Approximate values from a learned model for materials that may not exist (not first-principles results)

Calculations on triclinic HgPSeS2 (P-1) with ML-HSE06 yield a predicted band gap of 2.45 eV.
With ML-HSE06, we obtain for tetragonal GeTiSnO6 (P4_2nm) a predicted band gap of 3.38 eV.